Si$_{0.43}$C$_{0.57}$:H glass (21 at.% H, density 2.383 g/cm³) by ML-r²SCAN (remark: a learned potential made the glass) -> static dielectric constant 8.6
amorphous Hf67Sc24Zr9 oxide by ML-r2SCAN+rVV10 (remark: a learned potential made the glass) -> formation energy per atom (E$_{form}$) -3.75 eV per atom
BaP$_{4}$Po$_{2}$(101) slab [No. 62], from the bulk band edges by ML-r2SCAN+rVV10 -> VBM depth below vacuum 4.40 eV
Mg$_{5}$SeS$_{4}$(1110) slab [No. 119], from the bulk band edges by ML-r²SCAN -> VBM depth below vacuum 6.46 eV
Ba3Sr2Al5Co3Pt2 [Pmmm] by ML-r2SCAN+rVV10 -> bulk modulus B 42.9 GPa
Nb$_{2}$O$_{2}$N [No. 26] by ML-r²SCAN -> estimated band gap E$_{g}$ 0.00 eV
FeCrGe$_{2}$AsO$_{10}$ [No. 15] by ML-r2SCAN+U -> m$_{e}$* 12.9 m_0
Sc$_{4}$Fr$_{2}$O$_{7}$ [No. 14] by ML-r2SCAN+rVV10 -> hole eff. mass 4.7 m_0
body-centered tetragonal In, selenium dissolved at low concentration by ML-r²SCAN -> impurity solution energy relative to its pure element -0.08 eV
Be$_{4}$As$_{2}$Te [No. 137] by ML-r2SCAN+rVV10 -> formation energy per atom -0.21 eV per atom
In$_{2}$SiO$_{4}$(111) slab [No. 227] by ML-r²SCAN -> surface formation energy 0.24 J m⁻²
SnHfMn$_{2}$Ti$_{4}$(11-20) slab [No. 166] by ML-r²SCAN -> surface formation energy 1.63 J m⁻²
U$_{2}$BaO$_{6}$ [No. 225] by ML-r2SCAN+U, with HSE06's ε∞ -> ε$_{s}$ 22.4
BaNb$_{2}$O$_{6}$(010) on top of CuAlTe$_{2}$(110) by ML-r2SCAN+rVV10 with HSE06 band edges -> barrier height for holes going from BaNb$_{2}$O$_{6}$ to CuAlTe$_{2}$ -3.61 eV
SrB$_{12}$H$_{12}$ [No. 159], T/K = 300 by ML-r²SCAN -> isotopically pure κ$_{ph}$ 1.81 W/(m K)
largely disordered LuNb/a-SiO$_{2}$ by ML-r²SCAN (remark: a learned potential made the glass; this method failed a lab check) -> Φ$_{m}$,eff 3.28 eV
PbBiCrTiO6 [P2/m], (111) surface by ML-r²SCAN -> VBM depth below vacuum 4.86 eV
Zn$_{3}$Ca$_{6}$Sb$_{3}$As$_{3}$P [No. 11] by ML-r²SCAN -> bulk modulus B 48.6 GPa
KTa$_{x}$Sb$_{1-x}$O$_{3}$ (x = 0.75)–AgTaO$_{3}$ heterointerface on a (001) KTaO$_{3}$ substrate by an ML model of a dielectric-dependent hybrid + SOC (remark: this method failed a lab check) -> barrier height for holes going from KTa$_{0.75}$Sb$_{0.25}$O$_{3}$ to AgTaO$_{3}$ -0.87 eV
Ti$_{2}$ScGe$_{2}$(100) slab [No. 127] by ML-r²SCAN -> surface formation energy 1.69 J m⁻²
BeGe$_{4}$P$_{2}$ [No. 166] by ML-r²SCAN -> shear modulus of elasticity 55 GPa
Ni$_{2}$Ge on Si(001) by ML-r2SCAN with HSE06 band edges (remark: this method failed a lab check) -> n-SBH 0.53 eV
In–Zr–Te glass (21 at.% In, 16 at.% Zr and 63 at.% Te) by ML-r2SCAN+rVV10 (remark: a learned potential made the glass) -> density 5.65 g/cm3
BiFeTa [No. 189] by ML-r²SCAN -> formation energy per atom 0.26 eV per atom
Te$_{24}$H$_{32}$FeN$_{2}$O$_{10}$ [No. 2] by ML-HSE -> estimated band gap E$_{g}$ 0.87 eV
largely disordered Al3Sr on amorphous ZrO2 by ML-r²SCAN (remark: a learned potential made the glass) -> work of adhesion W$_{ad}$ for rigid separation 2.31 J m⁻²
In0.1875Ga0.8125As/InAs0.0625P0.9375 on GaAs(001) by ML-HSE06 + SOC (remark: this method failed a lab check) -> barrier height for holes going from In$_{0.1875}$Ga$_{0.8125}$As to InAs$_{0.0625}$P$_{0.9375}$ 0.31 eV
Au$_{3}$YC$_{3}$ [No. 11] by ML-r²SCAN -> estimated band gap E$_{g}$ 0.00 eV
VMnB [P-62m] by ML-r²SCAN -> estimated band gap E$_{g}$ 0.00 eV
PbSr$_{3}$SeS$_{3}$ [No. 221], carriers: electrons by ML-HSE06 with spin-orbit coupling where it matters, over all directions -> m$_{e}$* 0.210 m_0
AlFeMn2O7 [P-1], (010) surface, from the bulk band edges by ML-r2SCAN+U -> VBM depth below vacuum 7.14 eV
In$_{3}$As$_{3}$SeO$_{2}$ [No. 38] by ML-GGA-PBEsol -> intrinsic resistivity at 300 K 49 uOhm cm